Surrogate-model predictions

crystal, theory, remark, ideal work of separation (W_sep) [J m-2]
HfW2(111) [Fd-3m]/B6O(0001) [R-3m] interface, ML-predicted r2SCAN+rVV10, this method failed a lab check: work of separation, 5.56